Machine-learning estimates, not calculations

According to surrogate HSE06, a beryllium–phosphorus defect pair (Be_Hf–P_O) in monoclinic hafnium dioxide has an association energy for neutral defects (positive means attraction) of 5.22 eV.